Calculated results with some random noise added

Task: estimate the approximate HSE06 result for scandium at a silicon site paired with interstitial hydrogen in 4H-SiC.
Answer: binding energy (positive if they attract) (Sc_Si(-1) + H_i(-1) → Sc_Si–H_i(-2)) -0.11 eV

Q: What does approximate HSE06 give for substitutional C on the P site in the first coordination shell of one P atom in place of a host In atom in zinc-blende InP?
A: The complex binding energy, C_P(-1) + P_In(0) → C_P–P_In(-1) is 0.29 eV.

Q: What does approximate HSE06 give for Al replacing a Ga atom paired with a H interstitial in InGaZnO4 [P2/m] (an ordered alloy)?
A: The binding energy (positive if they attract) (between neutral defects) is 0.28 eV.

Task: estimate the approximate HSE06 result for S occupying one Si site and the Bi-on-Si substitution on neighbouring sites in Si-I.
Answer: binding energy of the 0 complex 1.69 eV

Q: What does approximate HSE06 give for the V_Ga-V_O pair in β-Ga2O3 (remark: v_Ga–v_O can rearrange into a lower defect; v_Ga can rearrange into a lower defect)?
A: The binding energy (positive if they attract) (v_Ga(-3) + v_O(+2) → v_Ga–v_O(-1)) is 3.34 eV.

Q: What does approximate HSE06 give for Si on the B site next to a missing N atom in h-BN [P63/mmc] (remark: Si_B–v_N(0) has rearranged away from the named sites)?
A: The fixed-charge binding energy for Si_B(0) + v_N(0) → Si_B–v_N(0) is 4.32 eV.

Task: estimate the approximate HSE06 result for one Zn atom in place of a host Ga atom and the Al-on-Ga substitution side by side in wurtzite GaN.
Answer: fixed-charge binding energy (q = -1) -0.11 eV

Q: What does approximate HSE06 give for the nearest-neighbour configuration of Ge at a site normally held by Al and an interstitial O atom in α-Al2O3 (remark: some electrons of Ge_Al(-3) may be the host's own)?
A: The binding energy (positive if they attract) (Fermi level at the conduction band's bottom) is -0.73 eV.